Estimated by a model fitted to DFT

ML-predicted HSE06 predicts that Sn on C's site next to interstitial Mn in 4H-SiC (space group P63mc) (remark: shallow levels aren't counted) has a trap level E$_{t}$ − E$_{v}$ (2+/+) of 1.14 eV.

ML-estimated HSE06 gives the hafnium–lithium complex (Hf$_{\mathrm{Si}}$–Li$_{\mathrm{Si}}$) in beta-silicon nitride (remark: shallow levels aren't counted) a trap level E$_{t}$ − E$_{v}$ (+/0) of 0.31 eV.

ML-HSE06 predicts that the silver–titanium complex (Ag$_{\mathrm{Hf}}$–Ti$_{\mathrm{Hf}}$) in baddeleyite-type hafnium oxide has a pairing energy (isolated defects minus complex) for (Ag$_{\mathrm{Hf}}$–Ti$_{\mathrm{Hf}}$)$^{4-}$ from Ag$_{\mathrm{Hf}}^{3-}$ + Ti$_{\mathrm{Hf}}^{-}$ of -0.41 eV.

estimated HSE06 gives the boron–selenium complex (B$_{\mathrm{Al}}$–Se$_{\mathrm{As}}$) in aluminum arsenide (remark: shallow levels aren't counted) a trap level E$_{t}$ − E$_{v}$ (+/0) of 2.06 eV.